| crystal | functional | remark | electron barrier from the first layer into the second [eV] |
|---|---|---|---|
| Cd0.5Mg0.5S0.6875Te0.3125/InP heterojunction, strained to GaAs (001) | ML-HSE06 + SOC | this method failed a lab check | -0.2 |
| AlAs/GaAs0.875P0.125 on InP(110) | ML-HSE06 + SOC | this method failed a lab check | -0.6 |
| ZnSe0.875S0.125/Al0.25In0.75As heterojunction, strained to AlSb (001) | ML-HSE06 + SOC | this method failed a lab check | -0.3 |
| Ga0.6875In0.3125As/Ga0.5625Al0.4375As heterojunction, strained to In0.125Ga0.875P (001) | ML-HSE06 + SOC | this method failed a lab check | 0.4 |